Predictions of a model fitted to DFT (not calculations):

With ML-r2SCAN with HSE06's shift, we obtain for amorphous As₃In₆₂Se₃₅ (remark: a learned potential made the glass; this method failed a lab check) an estimated optical band gap (Tauc) of 0.4 eV.

With ML-r2SCAN+rVV10, we obtain for the interface between Zr(0001) and NiSi(011) (remark: this method failed a lab check) a W_sep of 4.0 J/m².

Calculations on C₁₁H₁₁NOSe₂ [P1̄] with ML-r2SCAN+rVV10 yield a hole effective mass mh* of 5 m_e.

With ML-r2SCAN+rVV10 with HSE06 band edges, we obtain for ML PdSe₂ contacted by Ta(111) (remark: this method failed a lab check) an n-type Schottky barrier of 1.3 eV.

With ML-r2SCAN meta-GGA, we obtain for La2Rh3Au [R-3m] an estimated band-gap energy of 0.0 eV.

With ML-r2SCAN+rVV10, we obtain for CuMgO₂ [Pna2₁] (remark: without LO-TO splitting) a highest phonon wavenumber at q = 0 (without LO–TO splitting) of 623 cm^-1.

With ML-r2SCAN+rVV10, we obtain for the Pb₂OClF(111)/Cu(100) interface, lattice match 3 (remark: this method failed a lab check) a W_sep of 0.9 J/m².

With ML-r2SCAN+rVV10, we obtain for the RbSmO₂(101̄4)/MgCl₂(0001) interface (remark: this method failed a lab check) a W_sep of 0.2 J/m².

With ML-r2SCAN meta-GGA, we obtain for GdCuO3 [Pbcm] a rigidity modulus of 62 GPa.

Calculations on the interface of ZnTe₀.₆₈₇₅S₀.₃₁₂₅ with Ga₀.₆₈₇₅Al₀.₃₁₂₅As, coherently strained to (001)-oriented GaP with ML-HSE06 + SOC (remark: this method failed a lab check) yield a conduction band offset Ec(Al₀.₃₁₂₅Ga₀.₆₈₇₅As) − Ec(ZnS₀.₃₁₂₅Te₀.₆₈₇₅) of 0.0 eV.

Calculations on β-MoTe₂(001) on a Rb₂O(110) substrate, lattice match 4 with ML-r2SCAN+rVV10 with HSE06 band edges (remark: this method failed a lab check) yield an n-type Schottky barrier of 2.0 eV.

Calculations on FeBa₂O₃F [P4/nmm] with ML-HSE06 hybrid DFT yield a high-frequency dielectric constant of 3.9.

With ML-r2SCAN meta-GGA, we obtain for RuSb on Si(111), with segregated Hf an interfacial energy of -0.3 J/m².

With ML-r2SCAN meta-GGA, we obtain for AgY₃Gd₄Sr₂O₁₄ [P1̄] (at 300 K) a lattice thermal conductivity without isotope scattering of 3 W/m·K.

With ML-r2SCAN0, we obtain for Cs2Li2PuZn2O6 [P-1] (remark: without LO-TO splitting) a highest phonon wavenumber at q = 0 (without LO–TO splitting) of 663 cm^-1.

With ML-r2SCAN meta-GGA, we obtain for Ti2V6SiRu4W3 [Amm2] an ωp of 3.4 eV.

Calculations on YAgSb₉Pb₉O₃₅ [P1̄] with ML-r2SCAN, quasi-harmonic to first order yield an average linear CTE at 300 K (r2SCAN) of 8 10⁻⁶/K.

With ML-HSE06 hybrid DFT, we obtain for In₂CsSbTe₂ [P4̄m2] an estimated band-gap energy of 0.9 eV.

With ML-r2SCAN with HSE06 band edges, we obtain for substitutional F on the Te site in Cd₂Te₃O₈ [C2/c] (remark: further charges may be stable) an ε(0/1+) − Ev of 1.5 eV.

Calculations on the interface of Ag₀.₅K₀.₅NbO₃ with Ag₀.₅K₀.₅TaO₃, coherently strained to (001)-oriented CaZr₀.₅Ge₀.₅O₃ with an ML model of a dielectric-dependent hybrid + SOC (remark: this method failed a lab check) yield a valence band offset Ev(K₀.₅Ag₀.₅NbO₃) − Ev(K₀.₅Ag₀.₅TaO₃) of 0.2 eV.

With ML-r2SCAN on a learned potential's paths, we obtain for Zn diffusion via vacancies in NiGaZn₄La₂ [P3̄m1] (path: the easiest) an E_mig of 0.7 eV.

With ML-r2SCAN+rVV10, we obtain for the cubic CdSe(110)/Ge(110) interface, lattice match 2 (remark: this method failed a lab check) a W_sep of 1.2 J/m².

With ML-r2SCAN meta-GGA, we obtain for SrZn2Ti2O7 [Imm2] a static dielectric constant of 24.

With ML-r2SCAN meta-GGA, we obtain for a dilute Si solute in In [I4/mmm] an enthalpy of solution from the pure element of 1.2 eV.

Calculations on Rh₂Ge on top of ZnO(101̄0) with ML-r2SCAN with HSE06 band edges (remark: this method failed a lab check) yield an n-type Schottky barrier of 0.1 eV.

Calculations on amorphous 40.8Ta₂O₅-59.2TiO₂ (mol%) with ML-r2SCAN meta-GGA (remark: a learned potential made the glass) yield an estimated electronic band gap taking tail states into account of 3.1 eV.

With ML-HSE06 hybrid DFT, we obtain for K2WO4 [C2/m] a formation energy per atom of -2.2 eV per atom.

With ML-r2SCAN with HSE06 band edges, we obtain for substitutional Al on the Ge site in Cu₂BaGeS₄ [P3₁21] (remark: further charges may be stable) an ε(1-/0) − Ev of 0.2 eV.

Calculations on amorphous 63.3TiO₂-13Nb₂O₅-23.7ZrO₂ (mol%) with ML-r2SCAN+rVV10 (remark: a learned potential made the glass) yield a formation energy of -3.3 eV per atom.

With ML-r2SCAN with HSE06 band edges, we obtain for Si on P's site in GaAl3P4 [P-43m] (in the growth that favours it most) (remark: further charges may be stable) a midgap formation energy of 1.3 eV.

With ML-r2SCAN meta-GGA, we obtain for CdKBr₃ [Pm3̄m] (remark: without LO-TO splitting) a highest phonon wavenumber at q = 0 (without LO–TO splitting) of 176 cm^-1.

With ML-r2SCAN meta-GGA, we obtain for a single copper impurity atom in bcc gallium [Im3̄m] an enthalpy of solution from the pure element of 0.1 eV.